ML-r²SCAN gives AgYSCl2 (Cmcm) a highest polar longitudinal frequency of 339 cm-1. ML-r²SCAN predicts that AgCd2FeO4 (I-42m) has a gap slope with pressure of -1 meV/GPa. ML-HSE predicts that LiVWO6 (Cm) has a predicted band gap with spin-orbit coupling of 4.04 eV. ML-r²SCAN predicts that ScIr3Cu2 (Cmmm) has a states at Fermi level of 0.78 per eV per atom.